Estimates, from a fitted model

Columns: ML-estimated Poisson's ratio ν; ML-estimated volume per atom [Å³]; ML-estimated Debye temperature θ_D [K]; ML-estimated melting point [kelvin]; ML-estimated bulk modulus [gigapascals]
Ta₂Mn is 0.32 15.92 310 2237 222
NaB₆ is 0.22 9.71 890 1935 132
K3H16C3N2 is 0.27 10.71 330 517 13.1
Y2MgGe2 is 0.20 22.3 380 1923 76
YGe₂ is 0.31 20.6 280 1400 76
SrSi₆O₈ (Imm2) is 0.25 14.08 520 1405 69
Ti₀.₉₄Cl₀.₀₆N₀.₉₃ is 0.23 9.91 800 2872 280
CaSiP₂ is 0.29 21.2 380 1592 65
Sn3As4 is 0.25 24.5 240 735 48.1
ZrAl₃.₉Ga₀.₁CN₄ (Fm3̄m) is 0.23 10.86 760 2369 184
silver monohydride (Fm3̄m) is 0.38 11.18 230 708 57
H₉WS₄Cl₃ is 0.29 15.39 190 400 11.0
strontium orthogermanate is 0.28 15.02 400 2056 88
LaHo₂TaO₇ is 0.26 13.74 420 2476 146
HHfCN is 0.27 9.93 400 1637 135